* Tl2PbIn2I6 [C2/m, #12]: ML-r²SCAN+rVV10 average electron effective mass 0.37 m0
* B24MoC3O5 [Cm]: ML-r²SCAN+rVV10 average electron effective mass 1.26 m0
* C8H14Cl4O5Sn2 [P-1, #2]: ML-r²SCAN+rVV10 average electron effective mass 3.3 m0
* BaLi2Fe(MoO4)3 [P-1, #2]: ML-r²SCAN+U average electron effective mass 9.6 m0
* MnGa2FO6 [C2/c, #15]: ML-r²SCAN+U average electron effective mass 3.4 m0
* Ba4Fe2Hf2O11 [P4/mmm, #123]: ML-r²SCAN average electron effective mass 2.64 m0
* SrGe3Te4 [P4/mmm, #123]: ML-r²SCAN+rVV10 average electron effective mass 0.154 m0
* Tl2PSe2S [C2/m, #12]: ML-r²SCAN+rVV10 average electron effective mass 0.45 m0